Within ML-r2SCAN, the (101) surface of TiNi6Al5 [Immm] is found to have a γ_surf of 2.06 J/m2.

The (10-11) surface of Nb2CSb2 [R-3m] was studied in ML-RPBE, where its C adsorption energy (RPBE) equals 3.18 eV.

Within ML-r2SCAN+U, a neutral vacancy on the oxygen sublattice (V(O)) in Co2 Cr1 O5 [P-1] (oxygen-rich environment) is found to have a defect formation energy of 2.71 eV.

Within ML-r2SCAN, the (103) surface plane of Al2 Hg1 S4 [I-42m] is found to have a γ_surf of 0.51 J/m2.